Estimates, from a fitted model

For each compound: ML-estimated formation enthalpy [eV atom⁻¹]; ML-estimated bulk modulus [gigapascals]; ML-estimated total thermal conductivity [W m⁻¹ K⁻¹]; ML-estimated average atomic volume [Å³]; ML-estimated Young modulus [GPa]
MoKH3S5 = -0.55 13.8 1.40 20.7 18.4
EuAu = -0.84 47.6 14.9 27.5 52
Cu5Al = -0.13 132 168 12.29 134
CeBr2 = -2.07 20.9 1.45 32.5 28.5
Y6AlBr9N4 = -2.08 35.3 1.41 24.6 46.7
Rb3Cr2BiTeCl10 = -1.55 20.1 0.461 29.0 25.4
Ag9NdCs2Te5S2 = -0.57 36.4 0.204 27.1 34.4
NdNbV2O9 = -2.86 80 2.40 14.23 91
SnAg2CoS4 = -0.40 55 0.93 22.2 52
Ni2C2 = 0.16 222 32.5 8.58 240
Tl3Se2 = -0.33 23.8 0.57 29.1 26.4
Ag17AsS14Si2 = -0.24 47.7 0.276 20.1 33.5
ErAgF4 = -3.26 87 1.40 13.74 72
Zn6P7 = -0.31 80 2.78 17.71 121
EuRb2BO4 = -2.71 60 2.84 16.41 66
TeO = -0.81 33.5 4.32 18.92 58